Rough figures, taken from calculations and perturbed at random

monoclinic HfO2, one Ti atom in place of a host Hf atom immediately neighbouring substitutional Lu on the Hf site by approximate HSE06 → fixed-charge binding energy (q = -3) -0.47 eV